ML-r2SCAN with HSE06's shift predicts that amorphous K<sub>18.7</sub>Si<sub>17.9</sub>P<sub>3.9</sub>Na<sub>3.1</sub>O<sub>56.4</sub> (remark: a learned potential made the glass; this method failed a lab check) has a predicted E<sub>g</sub> (Tauc) of 5.7 eV.

ML-r2SCAN+rVV10 gives amorphous Al75Ba11B9Si5 oxide (remark: a learned potential made the glass) a mass density ρ<sub>m</sub> of 3.3 g/cm3.

ML-r2SCAN gives Ca2LaSn6SbO15 [P21/c] a total (electronic + ionic) dielectric constant of 17.

ML-r2SCAN+rVV10 predicts that C11H10BrNO2 [P21] has an electron effective mass of 6 m₀.